- Cu4HgBeSn2S8 in C2: ML-DFT-r2SCAN phonon free energy at 200 K 15.4 meV per atom